Crystal & Space group & Theory & Shear modulus G [GPa] \\
\hline
Ca$_4$Ag$_5$BiSe$_2$S$_3$ & Cmcm & ML-r2SCAN+rVV10 & 28 \\